Estimates, from a fitted model

# ML-estimated electronic dielectric constant
BeAl1.99Cr0.01O4, 2.97
Mg0.77Fe0.23O, 3.42
Sn17Al12, 22.4
CSe, 4.32
DyAlSiO5, 3.19
Al0.79Ga0.21N [P63mc, no. 186], 4.32
K2ScI5, 3.59
SeF6 [Pnma, no. 62], 1.92
KFe(CrO4)2, 4.30
KNa3GeO4, 2.51
Ge3(BiSe3)4, 14.5
NiBr, 5.7
ZnCl, 3.75
Ba2Co2Fe12O22, 5.2
In2CuS4, 7.8
Pb3MgSb2O9 [Pm-3m, no. 221], 5.2
Li3OsCl7, 3.58
B5F23Ho2Sn, 1.98
NaSe3Br13, 5.0
CsZnF3, 2.22
Ge3N2, 9.3
Rb9MnH17Pd3, 3.19
Ba3P5In3, 9.1
H2Sn, 5.7
Ba2Zr7F32, 2.21
YbScO3, 4.04
LiGaSi2, 17.1
NaFe0.77Ti1.23O4, 4.32
Cd0.76Zn0.24As2, 11.1
CsYbO2, 3.66
Sn3P4, 14.8
Cs3InAs2, 6.3